Surrogate-model predictions for materials that may not exist.

Calculations on amorphous As$_{32}$Ge$_{22}$Te$_{46}$ with ML-r2SCAN with HSE06's shift (remark: a learned potential made the glass; this method failed a lab check) yield an estimated band gap energy by the Tauc method of 0.64 eV.
With ML-r2SCAN+rVV10, we obtain for amorphous Ta46Zr46Al8 oxide (remark: a learned potential made the glass) a Young's modulus of elasticity of 114 GPa.
With ML-r2SCAN and r2SCAN+rVV10, we obtain for BiAlS$_3$ [Ama2] an ε$_{inf}$ of 6.37.
Calculations on $\mathrm{Li_{Sr}}$ in SrGeTeO$_6$ [P312] with ML-HSE (remark: further charges may be stable) yield a charge-state transition level (0/-1) referenced to the VBM of 1.00 eV.
Calculations on Mg$_{24}$Co$_7$NiTe$_{32}$ [P$\bar{4}$3m] with ML-HSEsol yield an estimated band gap of 1.81 eV.
With ML-r2SCAN+rVV10, we obtain for 1L phosphorene supported on NbC(100) an unrelaxed work of adhesion of 0.92 J m-2.
Calculations on a MgIn/Ga$_2$AsSb(110) Schottky junction with ML-r2SCAN with HSE06 band edges (remark: this method failed a lab check) yield a Schottky barrier height for electrons of 0.15 eV.
With ML-r²SCAN, we obtain for MoIr on Cd2SeTe(110) an interfacial energy of 1.52 J m-2.
With ML-RPBE, we obtain for a (31$\bar{1}$)-oriented surface of V$_2$In$_4$Sb$_6$W$_3$ [C2/m] a ΔE$_{ads}$(CH$_3$) at the RPBE level of 0.58 eV.
Calculations on a dilute solid solution of manganese in bismuth [Fm$\bar{3}$m] with ML-r²SCAN yield a ΔH$_{sol}$ (elemental solute reference) of 0.57 eV.
Calculations on the InSe(0001) (P$\bar{6}$m2)/antifluorite Be$_2$C(111) interface with ML-r2SCAN+rVV10 (remark: this method failed a lab check) yield a work of separation of 0.34 J m-2.
Calculations on Pr$_5$Y$_6$Si$_{12}$ [P3] with ML-r²SCAN (remark: 4f levels left out) yield an estimated band gap of 0.00 eV.